Machine-learning estimates for known or invented materials.

With ML-r2SCAN, we obtain for Mg3RhCu2 (P4/mmm) an unscreened plasma frequency of 6.19 eV.
With ML-r2SCAN, we obtain for Ta2BS2 (R-3m) an unscreened plasma frequency of 4.09 eV.
With ML-r2SCAN, we obtain for Sn₄SrBi₃O₁₂ (No. 229) an unscreened plasma frequency of 2.86 eV.
Calculations on BaCa5Si3Ir (P4/mmm) with ML-r2SCAN yield an unscreened plasma frequency of 2.32 eV.
Calculations on LuFe₄Ge₅SbIr (No. 119) with ML-r2SCAN yield an unscreened plasma frequency of 1.90 eV.
With ML-r2SCAN, we obtain for La₅ScCu₄ (No. 123) an unscreened plasma frequency of 3.72 eV.
With ML-r2SCAN+U, we obtain for Na₄Nb₃MoO₁₂ (No. 229) an unscreened plasma frequency of 2.37 eV.
Calculations on TiVW₆ (No. 38) with ML-r2SCAN yield an unscreened plasma frequency of 6.25 eV.
With ML-r2SCAN, we obtain for Ag₅Al₃ (No. 12) an unscreened plasma frequency of 6.76 eV.
With ML-r2SCAN, we obtain for Ta₇Mo₂Ga₃ (No. 131) a plasma energy ħω_p (r2SCAN) of 2.99 eV.
Calculations on La₂Ni₄SbAs₃ (No. 115) with ML-r2SCAN yield an unscreened plasma frequency of 3.47 eV.
Calculations on La₂Zn₁₁GaPd₄ (No. 12) with ML-r2SCAN yield an unscreened plasma frequency of 3.86 eV.
With ML-r2SCAN, we obtain for ScNi₆Sn₆ (No. 109) an unscreened plasma frequency of 2.95 eV.
With ML-r2SCAN, we obtain for LaMgCu2Zn2 (P-3m1) an unscreened plasma frequency of 4.76 eV.
Calculations on ZrWRh (No. 74) with ML-r2SCAN yield an unscreened plasma frequency of 4.30 eV.
With ML-r2SCAN, we obtain for La3Mg4Si2 (C2/m) an unscreened plasma frequency of 2.13 eV.
Calculations on Ba₄Ir₂Al₃ (No. 12) with ML-r2SCAN yield an unscreened plasma frequency of 2.46 eV.
Calculations on Cs₂KCdF₆ (No. 225) with ML-r2SCAN yield an unscreened plasma frequency of 0.73 eV.
Calculations on KCd₂Sb₂ (No. 139) with ML-r2SCAN+rVV10 yield an unscreened plasma frequency of 3.77 eV.
Calculations on YZr₂Sn (No. 123) with ML-r2SCAN yield an unscreened plasma frequency of 3.24 eV.
With ML-r2SCAN, we obtain for CsMgZnF₆ (No. 74) an unscreened plasma frequency of 0.95 eV.
Calculations on Sc2TiRh5P2 (P4/mbm) with ML-r2SCAN yield an unscreened plasma frequency of 3.37 eV.
Calculations on BaCa₃Ni₄P₁₁ (No. 12) with ML-r2SCAN yield an unscreened plasma frequency of 2.25 eV.
Calculations on Ti₄AuC₂Pb (No. 187) with ML-r2SCAN yield an unscreened plasma frequency of 3.52 eV.
With ML-r2SCAN, from the Fermi surface, we obtain for HfTi₃C₄ (No. 221) an average plasma frequency of 3.53 eV.
With ML-r2SCAN, we obtain for tetraarsenic triselenide (No. 166) an unscreened plasma frequency of 1.06 eV.
Calculations on TaAg₃Sb₃Se₅ (No. 164) with ML-r2SCAN+rVV10 yield an unscreened plasma frequency of 2.63 eV.
With ML-r2SCAN, we obtain for Hg₉Bi₄Pd₆O₁₂ (No. 141) an unscreened plasma frequency of 1.80 eV.
With ML-r2SCAN, we obtain for La₃ScGa₄Si₉Ge₃Mo₄ (No. 166) an unscreened plasma frequency of 2.12 eV.
Calculations on Zr₁₅Al₄In₁₂Mo₅ (No. 64) with ML-r2SCAN yield an unscreened plasma frequency of 1.73 eV.
With ML-r2SCAN, we obtain for BaSn₂Ga₄ (No. 139) an unscreened plasma frequency of 5.56 eV.
Calculations on Sc₂Hf₂Zr (No. 166) with ML-r2SCAN yield an unscreened plasma frequency of 3.15 eV.